These calculated values have been blurred a little, so none is exact

approximate HSE06 run on HfZrO4 (space group Pc), W substituting for Hf next to Y substituting for Zr, an ordered alloy finished: thermodynamic +1/0 level above the valence band = 3.02 eV
approximate HSE06 run on corundum (Al2O3), 1NN complex of a single La atom replacing Al with Zr at a site normally held by Al (remark: some electrons of La_Al–Zr_Al(-2) may be the host's own) finished: position of the -1/-2 level above the VBM = 8.29 eV
approximate HSE06 run on ferroelectric orthorhombic HfO2, nearest-neighbour configuration of the N_O substitutional defect and N occupying one O site finished: +3/+2 level relative to the VBM = 2.07 eV